{"compound": "Rb2HfBr4F2", "space_group": "P-1", "system": "at 300 K", "method": "ML-DFT-r2SCAN", "lattice thermal conductivity κ_pure of isotopically pure material [W/(m K)]": 0.42}
{"compound": "GaInMgO4", "space_group": "R3m", "system": "migration of the magnesium vacancy, ion charge: 2, path: the easiest", "method": "ML-r²SCAN on a learned potential's paths", "barrier height for migration [eV]": 2.00}